compound; functional; remark; work of separation [J/m²]
2L-Ca3Cd2O4Br2; ML-r2SCAN+rVV10; this method failed a lab check; 0.31
2L-SrP3; ML-r2SCAN+rVV10; this method failed a lab check; 0.36
2L-NbPdSe5; ML-r2SCAN+rVV10; this method failed a lab check; 0.37
bilayer TiTeS3; ML-r2SCAN+rVV10; this method failed a lab check; 0.31
WS2 bilayer (space group No. 160); ML-r2SCAN+rVV10; this method failed a lab check; 0.34
bilayer TaCoTe2; ML-r2SCAN+rVV10; this method failed a lab check; 0.37
bilayer CaPSe3; ML-r2SCAN+rVV10; this method failed a lab check; 0.21
2L-VTcTe4; ML-r2SCAN+rVV10; this method failed a lab check; 0.35
2L-TaOsTe4; ML-r2SCAN+rVV10; this method failed a lab check; 0.36
bilayer PdS2; ML-r2SCAN+rVV10; this method failed a lab check; 0.40
2L-Ni2BiSe2; ML-r2SCAN+rVV10; this method failed a lab check; 0.48
2L-WSSe; ML-r2SCAN+rVV10; this method failed a lab check; 0.35
2L-Ni2CuO2Cl2; ML-r2SCAN+rVV10; this method failed a lab check; 0.28
2L-Li2WO4; ML-r2SCAN+rVV10; this method failed a lab check; 0.31
2L-GeBi2S4; ML-r2SCAN+rVV10; this method failed a lab check; 0.28
2L-CoO2N2S2; ML-r2SCAN+rVV10; this method failed a lab check; 0.24
2L-ZrCl2; ML-r2SCAN+rVV10; this method failed a lab check; 0.25
2L-TaRuTe4; ML-r2SCAN+rVV10; this method failed a lab check; 0.36
2L-YSe3; ML-r2SCAN+rVV10; this method failed a lab check; 0.37
bilayer Mn2SbSe2; ML-r2SCAN+rVV10; this method failed a lab check; 0.46
2L-CoC2N2At2; ML-r2SCAN+rVV10; this method failed a lab check; 0.23
2L-CaHI; ML-r2SCAN+rVV10; this method failed a lab check; 0.23
2L-TaFeTe3; ML-r2SCAN+rVV10; this method failed a lab check; 0.33
2L-NbCrTe5; ML-r2SCAN+rVV10; this method failed a lab check; 0.40